Formula, Symmetry, Case, Method, VBM depth below vacuum [eV]
KGeN, P63mc, (21-30) surface, ML-r²SCAN, 2.06
Ba2O(CN2), Pnma, (100) surface, ML-r²SCAN, 4.26
Na2Mn2Ge2O7, Ama2, (011) surface, ML-r2SCAN+U, 4.47
Na2TeI4, C2/m, (20-1) surface, ML-r2SCAN+rVV10, 5.96
Cd3As2, Ia-3, (111) surface, ML-r²SCAN, 4.62
GaSbO4, P2/c, (11-1) surface, ML-r²SCAN, 7.73
NaBaAsS4, P21/m, (011) surface, ML-r2SCAN+rVV10, 5.35
RbYTe2, R-3m, (10-11) surface, ML-r²SCAN, 4.22
Li3LaY2Se6, C2/m, (021) surface, ML-r²SCAN, 5.33
SiGe2RuF12, P21/c, (110) surface, ML-r2SCAN+rVV10, 7.13
Al4Si3O12, Cmcm, (150) surface, ML-r²SCAN, 7.55
FrMg4Bi2Sb, P4/mmm, (001) surface, ML-r2SCAN+rVV10, 2.59
Ca2SiO4, P21/c, (22-1) surface, ML-r²SCAN, 5.73
ordered In0.5Al0.5SiS3, Cccm, (110) surface, ML-r2SCAN+rVV10, 6.15
La3Mn2Sb3O14, R-3m, (0001) surface, ML-r2SCAN+U, 4.23
C6H14N4O4S, C2/c, (11-1) surface, ML-r²SCAN, 5.77